None of the values below was calculated or measured; each is a machine-learned estimate of what the named method would yield. Some random noise has been added.

For reference, the ML-HSE06 binding energy (drop in energy from two distant neutral defects to one neutral pair) for a pair of adjacent defects in Ga2O3 comprising W substituting for Ga and an interstitial Li atom is -0.1 eV.
In the ML-HSE06 description of the nearest-neighbour pair of a vacancy left by a missing Zr atom and a single Au interstitial in ZrSiO4 (remark: all defects neutral), the defect-pair binding energy is 9.0 eV.
Q: What is the ML-HSE06 neutral-state binding energy for CdTe (F-43m) with interstitial Co sitting right next to the Zn_i defect? A: 1.6 eV.
The pair binding strength (energy by which the neutral pair lies below its separate neutral constituents) that ML-HSE06 assigns to the Ni_i defect immediately neighbouring a single Bi atom replacing Cu in cuprite Cu2O is about 1.22 eV.
The ML-HSE06 result for the defect binding energy (pair and separate parts all uncharged, positive means bound) of interstitial C adjacent to one Mn atom in an interstitial position in GaN (P63mc) is 3.86 eV.
The value we adopt for the ML-HSE06 defect binding energy (pair and separate parts all uncharged, positive means bound) of an interstitial Al atom next to a single Mn interstitial in GaSb (F-43m) is 2.09 eV.
In this work, the neutral complex binding energy for W at an interstitial site immediately neighbouring Sc on the Al sublattice in zinc-blende AlAs at the ML-HSE06 level is 0.63 eV.
